These calculated values have been blurred a little, so none is exact

Task: estimate the approximate HSE06 result for hafnium replacing an aluminum atom paired with nitrogen on the oxygen site in rhombohedral perovskite LaAlO3 (remark: Hf_Al–N_O(+4) has rearranged away from the named sites; Hf_Al–N_O(+4) may not be converged).
Answer: binding energy (attraction positive) for Hf_Al(+1) + N_O(+3) → Hf_Al–N_O(+4) -0.55 eV